ML estimates for possibly hypothetical materials:

[ML-HSE06 + spin-orbit coupling] ZnSe/In0.0625Al0.9375Sb on InAs(110): predicted bandgap of ZnSe = 0.97 eV
[ML-HSE06 + spin-orbit coupling] In0.125Ga0.875As/Hg0.25Cd0.75S0.375Se0.625 on GaAs(001): predicted bandgap of In0.125Ga0.875As = 1.10 eV
[ML-HSE06 + spin-orbit coupling] interface of In0.25Ga0.75As with In0.125Ga0.875As0.6875P0.3125, strained to GaP (001): predicted bandgap of In0.25Ga0.75As = 0.99 eV
[ML-HSE06 + spin-orbit coupling] interface of Al0.1875Ga0.8125As with AlAs0.375Sb0.625, strained to Al0.25Ga0.75P (001): predicted bandgap of Al0.1875Ga0.8125As = 1.61 eV
[ML-HSE06 + spin-orbit coupling] interface of Si with Si0.875Ge0.125, strained to GaAs (001): predicted bandgap of Si = 0.66 eV
[ML-HSE06 + spin-orbit coupling] In0.625Ga0.375P/In0.25Al0.3125Ga0.4375As on GaAs(001): predicted bandgap of In0.625Ga0.375P = 1.74 eV
[ML-HSE06 + spin-orbit coupling] interface of InAs0.125P0.875 with Cd0.5625Mg0.4375Se, strained to InP (001): predicted bandgap of InAs0.125P0.875 = 1.25 eV
[ML-HSE06 + spin-orbit coupling] interface of Zn0.4375Mg0.5625Te with Al0.1875Ga0.8125Sb, strained to GaSb (110): predicted bandgap of Zn0.4375Mg0.5625Te = 2.42 eV
[ML-HSE06 + spin-orbit coupling] GaAs0.0625Sb0.9375/GaSb on InAs(110): predicted bandgap of GaAs0.0625Sb0.9375 = 0.519 eV
[ML-HSE06 + spin-orbit coupling] GaAs/In0.0625Ga0.9375As0.3125Sb0.6875 on GaAs(110): predicted bandgap of GaAs = 1.29 eV
[ML-HSE06 + spin-orbit coupling] interface of In0.875Al0.125P with In0.4375Ga0.5625As, strained to Zn0.25Cd0.3125Mg0.4375S0.75Se0.25 (001): predicted bandgap of In0.875Al0.125P = 1.70 eV
[ML-HSE06 + spin-orbit coupling] interface of AlAs0.6875Sb0.3125 with In0.75Al0.25As, strained to AlP0.5625Sb0.4375 (001): predicted bandgap of AlAs0.6875Sb0.3125 = 1.53 eV
[ML-HSE06 + spin-orbit coupling] interface of In0.5Al0.5P with In0.1875Ga0.8125As, strained to GaAs0.875P0.125 (001): predicted bandgap of In0.5Al0.5P = 2.21 eV
[ML-HSE06 + spin-orbit coupling] interface of GaAs0.375Sb0.625 with In0.625Ga0.375As0.625Sb0.375, strained to AlAs0.9375Sb0.0625 (001): predicted bandgap of GaAs0.375Sb0.625 = 0.73 eV
[ML-HSE06 + spin-orbit coupling] In0.125Ga0.875Sb/Al0.875Ga0.125As0.0625Sb0.9375 on InAs(001): predicted bandgap of In0.125Ga0.875Sb = 0.466 eV
[ML-HSE06 + spin-orbit coupling] interface of In0.5Al0.125Ga0.375P with Cd0.25Mg0.75S, strained to GaAs (001): predicted bandgap of In0.5Al0.125Ga0.375P = 2.11 eV
[ML-HSE06 + spin-orbit coupling] interface of In0.375Ga0.625As0.5625P0.4375 with GaAs0.9375Sb0.0625, strained to GaAs (001): predicted bandgap of In0.375Ga0.625As0.5625P0.4375 = 1.32 eV
[ML-HSE06 + spin-orbit coupling] interface of In0.3125Al0.1875Ga0.5Sb with Hg0.25Cd0.75S0.375Se0.4375Te0.1875, strained to InAs (001): predicted bandgap of In0.3125Al0.1875Ga0.5Sb = 0.68 eV
[ML-HSE06 + spin-orbit coupling] interface of InAs0.375P0.625 with Cd0.3125Hg0.6875S0.4375Te0.5625, strained to Zn0.0625Cd0.9375Se (110): predicted bandgap of InAs0.375P0.625 = 0.65 eV
[ML-HSE06 + spin-orbit coupling] Si0.9375Ge0.03125Sn0.03125/GaAs0.8125P0.1875 on GaAs(001): predicted bandgap of Si0.9375Ge0.03125Sn0.03125 = 0.76 eV
[ML-HSE06 + spin-orbit coupling] interface of Al0.5625Ga0.4375As with In0.9375Ga0.0625As, strained to GaAs (001): predicted bandgap of Al0.5625Ga0.4375As = 1.97 eV
[ML-HSE06 + spin-orbit coupling] interface of ZnSe with In0.0625Ga0.9375As0.875Sb0.125, strained to Ge (110): predicted bandgap of ZnSe = 2.34 eV
[ML-HSE06 + spin-orbit coupling] ZnTe/In0.0625Al0.9375P0.125Sb0.875 on Ge(110): predicted bandgap of ZnTe = 1.14 eV
[ML-HSE06 + spin-orbit coupling] interface of GaAs0.4375Sb0.5625 with Al0.375Ga0.625As, strained to GaAs (001): predicted bandgap of GaAs0.4375Sb0.5625 = 0.77 eV
[ML-HSE06 + spin-orbit coupling] interface of In0.4375Ga0.5625Sb with AlSb, strained to Al0.5Ga0.5Sb (001): predicted bandgap of In0.4375Ga0.5625Sb = 0.314 eV
[ML-HSE06 + spin-orbit coupling] InP/In0.625Ga0.375As on InAs0.25P0.75(001): predicted bandgap of InP = 1.31 eV
[ML-HSE06 + spin-orbit coupling] interface of ZnSe0.6875Te0.3125 with Al0.25Ga0.75As, strained to GaAs (110): predicted bandgap of ZnSe0.6875Te0.3125 = 1.86 eV
[ML-HSE06 + spin-orbit coupling] interface of In0.1875Al0.125Ga0.6875As with AlAs0.0625P0.9375, strained to Al0.25Ga0.75P (001): predicted bandgap of In0.1875Al0.125Ga0.6875As = 1.22 eV
[ML-HSE06 + spin-orbit coupling] interface of Al0.75Ga0.25P with Al0.25Ga0.75P, strained to GaAs (001): predicted bandgap of Al0.75Ga0.25P = 1.84 eV
[ML-HSE06 + spin-orbit coupling] interface of In0.4375Al0.5625As with In0.3125Al0.6875As, strained to InP (001): predicted bandgap of In0.4375Al0.5625As = 1.53 eV
[ML-HSE06 + spin-orbit coupling] interface of In0.125Ga0.875As0.125Sb0.875 with In0.5Al0.5Sb, strained to InP (001): predicted bandgap of In0.125Ga0.875As0.125Sb0.875 = 0.497 eV
[ML-HSE06 + spin-orbit coupling] interface of Si0.25Ge0.75 with Si0.40625Ge0.53125Mg0.0625, strained to GaAs (001): predicted bandgap of Si0.25Ge0.75 = 0.89 eV